Properties predicted by machine learning for possibly hypothetical materials

crystal  space group  system  method  remark  result
interface between Re and 4H-SiC (0001)  -  -  ML-r2SCAN  -  interfacial energy 1.9 J m⁻²
HNpO3  P212121  (012) surface, from the bulk band edges  ML-r²SCAN+rVV10  -  valence band maximum below the vacuum level 6.6 eV
tetragonal Al2SbAs  #122  -  ML-HSE06  -  optical dielectric constant 9
a-Se-As-In (42 at.% As and 7 at.% In, balance Se)  -  -  ML-r²SCAN+rVV10  a learned potential made the glass  ΔE_form -0.1 eV atom⁻¹
triclinic Ba3Sr3Te2O12  #2  -  ML-r²SCAN, quasi-harmonic to first order  -  mean linear thermal expansion coefficient at room temperature from r2SCAN 10 ppm/K
tetragonal Rb3Au2  #136  -  ML-r2SCAN  -  estimated Eg 0.0 eV
CoAl(110) on MgO(110) (rock salt structure)  -  -  ML-r²SCAN+rVV10 with HSE06 band edges  -  Schottky barrier height for electrons 2.9 eV
Rh2CoGa  P3  (0001) surface  ML-r2SCAN  -  workfunction 4.7 eV
rhombohedral InCrS3  #148  (01-12) facet  ML-r2SCAN  -  E_surf 0.6 J m⁻²
amorphous titanium bismuth tantalum oxide (Bi/(Ti+Bi+Ta) = 0.21, Ta/(Ti+Bi+Ta) = 0.14)  -  -  ML-r²SCAN+rVV10  a learned potential made the glass  ΔE_form -2.9 eV atom⁻¹
Ca4MgCu  F-43m  (331) surface  ML-r2SCAN  -  E_surf 0.6 J m⁻²
P63/mmc AgAlO2(10-10) on P6/mmm NbAu2(11-20), fit 2  -  -  ML-r²SCAN+rVV10  this method failed a lab check  W_sep 1.9 J m⁻²
NaAg3Ti2Se6  P31m  -  ML-r²SCAN+rVV10  -  formation energy from the elements -0.8 eV atom⁻¹
tetragonal YAu2Zn9  #141  -  ML-r2SCAN  -  formation energy from the elements -0.3 eV atom⁻¹
monoclinic TcC4H6S4  #12  -  ML-r²SCAN and r²SCAN+rVV10  -  total (electronic + ionic) dielectric constant 5.0
amorphous Sb18Te43Se39  -  -  ML-r²SCAN+rVV10  a learned potential made the glass  volumetric mass density 5.4 g/cm³